Predictions of a model fitted to DFT for possibly hypothetical materials.

We ran ML-DFT-HSE06 on Ge on Sb's site in InAlSb2 (space group R3m) (remark: further charges may be stable) and found that its transition level above valence band (0/-1) is 0.0 eV.

We ran ML-r²SCAN with HSE06 band edges on Rb vacancy in RbLuO2 (space group R-3m) (remark: further charges may be stable) and found that its transition level above valence band (0/-1) is 0.8 eV.

When O replacing As in RbGe<sub>3</sub>As<sub>3</sub> (space group Pnma, #62) is calculated with ML-DFT-HSE06 (remark: further charges may be stable), the transition level above valence band (0/-1) is 0.7 eV.

When Li replacing Cd in CdSeO<sub>3</sub> (space group Pnma, #62) is calculated with ML-DD-RSH-CAM (remark: further charges may be stable), the transition level above valence band (0/-1) is 1.2 eV.

When N replacing S in Ag<sub>3</sub>TaS<sub>4</sub> (space group P-43m, #215) is calculated with ML-r²SCAN+rVV10 with HSE06 band edges (remark: further charges may be stable), the transition level above valence band (0/-1) is 0.8 eV.

When a vacancy on the Ag sublattice in Ag<sub>2</sub>CdGeTeS<sub>3</sub> (space group Cm, #8) is calculated with ML-r²SCAN+rVV10 with HSE06 band edges (remark: further charges may be stable), the transition level above valence band (0/-1) is 0.1 eV.

When Si replacing Al in ordered CuAlTe<sub>1.5</sub>S<sub>0.5</sub> (space group C2, #5) is calculated with ML-r²SCAN+rVV10 with HSE06 band edges (remark: further charges may be stable), the transition level above valence band (0/-1) is 1.4 eV.

When O vacancy in Lu2O3 (space group C2/m) is calculated with ML-r²SCAN with HSE06 band edges (remark: further charges may be stable), the transition level above valence band (0/-1) is 5.3 eV.

We ran ML-r²SCAN with HSE06 band edges on In replacing Zr in SrZr<sub>4</sub>(PO<sub>4</sub>)<sub>6</sub> (space group R-3, #148) (remark: further charges may be stable) and found that its transition level above valence band (0/-1) is 1.6 eV.

When Se replacing S in ordered MgTe<sub>0.75</sub>S<sub>0.25</sub> (space group Pmn2<sub>1</sub>, #31) is calculated with ML-DD-RSH-CAM (remark: further charges may be stable), the transition level above valence band (0/-1) is 3.7 eV.

When Mg replacing Al in Al<sub>2</sub>O<sub>3</sub> (space group R-3c, #167) is calculated with ML-DD-RSH-CAM (remark: further charges may be stable), the transition level above valence band (0/-1) is 2.1 eV.

We ran ML-r²SCAN with HSE06 band edges on W replacing Ta in Sr<sub>2</sub>RhTaO<sub>6</sub> (space group I4/m, #87) (remark: further charges may be stable) and found that its transition level above valence band (0/-1) is 2.8 eV.

When a C interstitial in CaCO<sub>3</sub> (space group P-1, #2) is calculated with ML-DFT-HSE06 (remark: further charges may be stable), the transition level above valence band (0/-1) is 4.4 eV.

We ran ML-DFT-HSE06 on an Y-on-Si antisite in Y<sub>2</sub>Si<sub>2</sub>O<sub>7</sub> (space group Fd-3m, #227) (remark: further charges may be stable) and found that its transition level above valence band (0/-1) is 0.8 eV.

We ran ML-r²SCAN with HSE06 band edges on Lu vacancy in Lu3O4 (space group P-1) (remark: further charges may be stable) and found that its transition level above valence band (0/-1) is 0.4 eV.

When S replacing Cl in NbSeCl<sub>3</sub> (space group P2/c, #13) is calculated with ML-DFT-HSE06 (remark: further charges may be stable), the transition level above valence band (0/-1) is 0.9 eV.